These calculated values have been blurred a little, so none is exact

{"formula": "diamond (C)", "case": "As_C substitution", "xc": "approximate HSE06", "E(+1/0) − E_VBM [eV]": 4.81}
{"formula": "TiN", "case": "interstitially diffusing C, rock-salt", "xc": "approximate r2SCAN", "energy barrier for diffusion (excluding formation) (in all three dimensions) [eV]": 1.81}